Estimates, from a fitted model

Columns: ML-estimated isotropic shear modulus [GPa]; ML-estimated mean atomic volume [Å³]; ML-estimated enthalpy of formation [eV/atom]; ML-estimated modulus of compression [GPa]; ML-estimated Debye temperature Θ_D [K]
TaC0.8946N0.0994 | 212, 11.00, -0.76, 342, 560
Co2O3 | 113, 8.95, -1.27, 236, 620
ScTa4C3 | 146, 13.20, -0.76, 243, 460
Al6As | 36.2, 18.42, -0.10, 75, 410
Mg3Bi0.4975Sb1.4925Te0.008O0.002 (P-3m1, No. 164) | 14.8, 26.5, -0.46, 41.2, 210
TeC | 17.5, 22.6, 0.67, 25.9, 210
MgP2 | 24.9, 22.4, -0.53, 51, 410
Co2GeMo5 | 102, 14.07, -0.10, 253, 400
CoCsC4O4 | 10.9, 19.93, -0.93, 24.1, 240
CsLaSi0.1Ge0.9S4 | 13.1, 28.2, -1.56, 24.0, 200
Al2SrLu2O7 | 111, 11.03, -3.63, 188, 550
Zr11Ge4In9 | 61, 21.0, -0.64, 108, 310
Zr2CaTeO7 | 51, 13.67, -2.99, 99, 420
SnMgS3 | 29.7, 21.1, -0.98, 59, 310
NdYO3 | 72, 14.72, -3.84, 149, 450
NbFeCa3O7 | 69, 12.24, -2.96, 137, 520